Surrogate-model predictions

formula; method; remark; result
Cu3VS4 (110)/La2Hf2O7 (110) stack; estimated r2SCAN+rVV10; -; work of separation per unit area 0.77 J m⁻²
FeP2 (101)/GaSb (110) stack; estimated r2SCAN+rVV10; -; work of separation per unit area 1.14 J m⁻²
Pm-3n V3Si(111) on Fm-3m Li2S(111); estimated r2SCAN+rVV10; this method failed a lab check: work of separation; work of separation per unit area 1.63 J m⁻²
Ag (111)/molybdenum disilicide-structured WSi2 (110); estimated r2SCAN+rVV10; this method has passed no lab check, and failed one on pairs that react; interface separation energy 2.28 J m⁻²